Estimates from a network trained on simulations for possibly hypothetical materials (not simulated directly)

Compound & Space group & Method & Worst-axis ρ$_{0λ}$ [×10⁻¹⁶ Ω m²] \\
\hline
Al3 Ba1 Ga2 Hf2 Ti2 & R3m & ML-r2SCAN & 61 \\
Au1 Cu3 Ga1 S6 Si1 Zn1 & I4/mmm & ML-r2SCAN & 101 \\